Surrogate-model predictions for possibly hypothetical materials (not simulated directly)

We ran ML-r²SCAN+U and HSE06 on SrO₂ (space group C2/m, #12) and found that its ε(0) is 9. When SrCa₅Sb₄ (space group P3̄m1, #164) is calculated with ML-r²SCAN and r²SCAN+rVV10, the ε(0) is 16. We ran ML-r²SCAN on Y₂SiO₅ (space group C2/c, #15) and found that its ε(0) is 11. When Sc₃PO₃ (space group C2/m, #12) is calculated with ML-r²SCAN, the ε(0) is 29. When Ba2ScTaO6 (space group Fm-3m) is calculated with ML-r²SCAN, the ε(0) is 38. We ran ML-r²SCAN+U and HSE06 on ZnMn₄O₅ (space group P6₃mc, #186) and found that its ε(0) is 9. When BiNbO4 (space group P-1) is calculated with ML-HSE, the ε(0) is 47. We ran ML-r²SCAN on ScIn₃Si₆N₁₂ (space group P1̄, #2) and found that its ε(0) is 11. We ran ML-r²SCANh on TmAgSe₂ (space group I4₁md, #109) and found that its ε(0) is 19. When LiVO(TaO₄) (space group Pnma, #62) is calculated with ML-r²SCAN+U and HSE06, the ε(0) is 17. When SrTa₂InBiO₉ (space group R3, #146) is calculated with ML-r²SCAN, the ε(0) is 44. When C₄H₆O₂S₄ (space group Immm, #71) is calculated with ML-r²SCAN, the ε(0) is 4.3. We ran ML-r²SCAN on Ca₃Mg₉Ta₄O₁₆ (space group P1̄, #2) and found that its ε(0) is 15. When Li₂La₁₈FeNi₁₀O₄₀ (space group R3c, #161) is calculated with ML-r²SCAN+U and HSE06, the ε(0) is 30. When SrAg₂Te₂ (space group P3̄m1, #164) is calculated with ML-r²SCAN and r²SCAN+rVV10, the ε(0) is 12. We ran ML-r²SCANh on MnBPO₄(OH)₂ (space group P3₂21, #154) and found that its ε(0) is 7. When BaZn₂O₃ (space group Immm, #71) is calculated with ML-r²SCAN, the ε(0) is 23. When Ho₂SnGe₃O₁₁ (space group C2/c, #15) is calculated with ML-GGA-PBEsol, the ε(0) is 11. When SrSe₂F (space group P4̄2₁m, #113) is calculated with ML-r²SCAN and r²SCAN+rVV10, the ε(0) is 12. We ran ML-r²SCAN+U and HSE06 on KBaF₃ (space group Pnma, #62) and found that its ε(0) is 9. We ran ML-r²SCAN+U, with HSE06's ε∞ on As₂O₃ (space group C2/c, #15) and found that its ε(0) is 7. When Gd₂YTa₃O₁₂ (space group C2/c, #15) is calculated with ML-r²SCAN, the ε(0) is 20. We ran ML-r²SCANh on Ca₃CrMo₂O₁₂ (space group P2₁, #4) and found that its ε(0) is 10. We ran ML-r²SCAN on La₂Sc₂Ge₂MoO₁₅ (space group R3m, #160) and found that its ε(0) is 16. When LaFeO₃ (space group P6₃/mmc, #194) is calculated with ML-r²SCAN, the ε(0) is 38. We ran ML-HSE on KTl₂CuO₂ (space group Pnnm, #58) and found that its ε(0) is 13. When InY2P3 (space group Cc) is calculated with ML-r²SCAN, the ε(0) is 21. We ran ML-r²SCAN and HSE06 on MoWO₄ (space group Cmc2₁, #36) and found that its ε(0) is 17. We ran ML-r²SCAN on KP (space group P21/c) and found that its ε(0) is 10. When Ba₂MnTiO₆ (space group Fm3̄m, #225) is calculated with ML-r²SCAN+U and HSE06, the ε(0) is 58. We ran ML-r²SCAN+U, with HSE06's ε∞ on Ba₂OSe (space group P4/nmm, #129) and found that its ε(0) is 18. When Ba₃Ge₂Te₄S₃ (space group Cm, #8) is calculated with ML-r²SCAN and r²SCAN+rVV10, the ε(0) is 13.